Estimated by a model fitted to DFT

crystal & space group & case & method & remark & result \\
\hline
CuAu-I ordered InGaAs2 & P-4m2 & single P atom replacing In next to the Na_i defect, an ordered alloy & ML-HSE06 & shallow levels aren't counted & (+3/+2) level measured from the valence band maximum 0.08 eV \\
4H-SiC & - & interstitial Ni directly beside Ge substituting for Si & ML-predicted HSE06 & - & binding energy evaluated at mid-gap 0.08 eV \\
bixbyite In2O3 & - & vacancy of O next to interstitial Co & estimated HSE06 & - & binding energy (positive if they attract) (v_O(+2) + Co_i(+1) → v_O–Co_i(+3)) -0.49 eV \\
C & Fd-3m & nearest-neighbor pair of a C_i interstitial and oxygen in place of one carbon atom & estimated HSE06 & - & binding energy (Fermi level at mid-gap) 5.34 eV \\
β-Ga2O3 & - & Ca substituting for Ga paired with the N interstitial at nearest-neighbour distance & ML-predicted HSE06 & - & binding energy (Fermi level at mid-gap) 0.75 eV \\
wurtzite BeO & - & Li_Be-W_Be complex & ML-predicted HSE06 & shallow levels aren't counted & thermodynamic -3/-4 level above the valence band 9.56 eV \\
diamond cubic Si & Fd-3m & substitutional Sb on the Si site and an extra Li atom between lattice sites on neighbouring sites & ML-HSE06 & - & equilibrium binding energy at the valence band's top -0.4 eV \\
rhombohedral perovskite LaAlO3 & - & N_O substitutional defect next to the Sc-on-La substitution & ML-predicted HSE06 & - & neutral-state association energy 0.17 eV \\
HfSiO4 & I41/amd & one Ni atom in an interstitial position with substitutional Si on the Hf site as its nearest neighbour & ML-predicted HSE06 & - & binding energy with pair and constituents neutral 1.54 eV \\
monoclinic ZrO2 & - & 1NN complex of an interstitial C atom with an extra Co atom between lattice sites & ML-predicted HSE06 & - & complex binding energy, C_i(0) + Co_i(+1) → C_i–Co_i(+1) 0.84 eV \\
bixbyite Sc2O3 & - & complex of a S_O substitution and a N_i interstitial & surrogate HSE06 & - & binding energy associated with S_O(+4) + N_i(+1) → S_O–N_i(+5) 0.21 eV \\
α-quartz SiO2 & - & 1NN complex of P substituting for Si with the Br-on-O substitution & ML-estimated HSE06 & - & fixed-charge binding energy (q = -2) 0.76 eV \\
Al2O3 & - & Al-site Fe with an adjacent Al vacancy in the -1 charge state, θ-phase & ML-estimated HSE06 & - & migration barrier 2.88 eV \\
bulk 2H-MoS2 & - & complex of Sr substituting for Mo and N at a site normally held by S at nearest-neighbour separation & ML-HSE06 & - & charge-conserving binding energy for N_S(-1) + Sr_Mo(-2) → N_S–Sr_Mo(-3) -0.48 eV \\
m-HfO2 & - & complex of the Y-on-Hf substitution and an extra O atom between lattice sites at nearest-neighbour separation & surrogate HSE06 & - & binding energy of the complex formed via Y_Hf(-1) + O_i(-2) → Y_Hf–O_i(-3) -0.07 eV \\
quartz-type GeO2 & - & Cu on Ge's site next to a vacancy of O & estimated HSE06 & - & binding energy in the neutral charge state 4.2 eV \\